Estimated by a model fitted to DFT

- 4H-SiC (space group P63mc), Ge on C's site next to Zn on Si's site: ML-predicted DFT-HSE06 (remark: shallow levels aren't counted) charge-state transition level (2−/1−) referenced to the VBM 2.08 eV